formula	symmetry	theory	SOC-corrected cohesive energy [eV atom⁻¹]
CdRhH₂F₈	C2/m, no. 12	ML-r²SCAN+rVV10	3.41
YNi₂Au	I4̄m2, no. 119	ML-r²SCAN	4.59